Learned estimates of DFT results for materials that may not exist (not simulated directly)

Calculations on Zn5Ni6Mg (Cccm) with ML-r2SCAN meta-GGA yield a bulk modulus of 155 GPa.

With ML-r2SCAN meta-GGA, we obtain for Zr3GeAs5 (Pm) a shear modulus of 70 GPa.

Calculations on ReTa3AgY11O28 (P1) with ML-r2SCAN meta-GGA yield an electronic permittivity by r2SCAN of 4.59.

With ML-r2SCAN+rVV10 with HSE06 band edges, we obtain for a tetragonal TiAl3(001) contact on orthorhombic GdAlO3(100) (remark: this method failed a lab check; 4f levels left out) an electron barrier of 2.37 eV.

With ML-DD-RSH-CAM, we obtain for Cl_O in Mo4BiCs5O16 (C2/c) (remark: further charges may be stable) a transition level above valence band (0/-1) of 5.53 eV.

Calculations on Sn2Mn2AlLi3N6 (Cm) with ML-r2SCAN meta-GGA yield a bulk modulus of 106 GPa.

With ML-r2SCAN meta-GGA, we obtain for In3Ag2Ba8 (Cmmm) a plasma frequency of 1.73 eV.

With ML-r2SCAN+rVV10, we obtain for amorphous Al37Zr25Co23Sr15 oxynitride with 44% N (remark: a learned potential made the glass) a formation energy of -2.24 eV/atom.

Calculations on carbon in cobalt at 400 K with ML-r2SCAN meta-GGA yield a free energy of segregation to grain boundaries of -0.69 eV.

Calculations on a rock-salt MgO(100)/rhombohedral Al2O3(01-12) stack with ML-r2SCAN+rVV10 with HSE06 band edges yield a valence offset (film less substrate) of 0.17 eV.

With ML-DFT (PBEsol), we obtain for the (010) surface plane of Zn8La3B6 (Fmmm) a surface energy of 1.29 J/m2.

Calculations on F_Te in Zn3TeS2 (Cc) (under the most favorable growth conditions for the defect) with ML-r2SCAN with HSE06 band edges (remark: further charges may be stable) yield a formation energy with Fermi level in mid gap of 1.28 eV.

Calculations on NpMgNa2Se4 (P2/m) with ML-r2SCAN and r2SCAN+rVV10 yield an electronic permittivity of 5.93.

Calculations on GeTi2Se6 (C2/m) with ML-HSE06 hybrid DFT yield a predicted band gap of 0.00 eV.

Calculations on YTi4N5 (C2/m) with ML-r2SCAN meta-GGA yield a shear modulus of 172 GPa.

Calculations on Cmcm Hf3AlN(001) on Fm-3m CsH(100), fit 3 with ML-r2SCAN+rVV10 with HSE06 band edges (remark: this method failed a lab check) yield an electron barrier of 0.29 eV.